Properties predicted by machine learning for materials that may not exist.

1. Y2Ru2Zn (C2/c, #15), (010) face: ML-r²SCAN surface energy 1.41 J/m2
2. Zr2FeRe2Ru (P-3m1, #164), (01-12) face: ML-r²SCAN surface energy 2.65 J/m2